Values estimated by a neural network (not calculations):

crystal & symmetry & method & electron effective mass m* [m0] \\
\hline
aluminum orthoborate & #162 & ML-r2SCAN meta-GGA & 0.91 \\